Machine-learning estimates, not calculations

bixbyite indium oxide (No. 206), interstitial Y (Y_i) diffusion, charge state +3 by estimated DFT (r2SCAN) → migration barrier 1.7 eV
SiC (P63mc), Cu migration by the interstitial mechanism, 4H, charge +2 by surrogate hybrid DFT (HSE06) → migration barrier 1.76 eV
BN (P63/mmc), Pt migration by the interstitial mechanism, hexagonal, charge +1 by estimated DFT (r2SCAN) → migration barrier 0.39 eV
wurtzite gallium nitride (No. 186), N-vacancy-assisted migration of N-site Cl, charge state +3 by surrogate hybrid DFT (HSE06) → migration barrier 4.01 eV
polar orthorhombic hafnium oxide (No. 29), O-vacancy-assisted migration of O-site As, charge state -1 by surrogate hybrid DFT (HSE06) → migration barrier 3.17 eV
rock-salt magnesium oxide (No. 225), O-vacancy-assisted migration of O-site As, charge state +1 by estimated DFT (r2SCAN) → migration barrier 2.98 eV
rock-salt titanium carbide (No. 225), C-vacancy-assisted migration of C-site Pd by estimated DFT (r2SCAN) → migration barrier 4.45 eV
zinc-blende ZnS (No. 216), interstitial vanadium diffusion, charge state 0 by ML-predicted DFT (r2SCAN) → migration barrier 1.11 eV